| formula | space group | functional | G [GPa] |
|---|---|---|---|
| Rh2Ni7Cu14Zn40Nb | I4/mmm | ML-r2SCAN | 51 |
| AlMn2Ge2 | P4/mmm | ML-r2SCAN | 67 |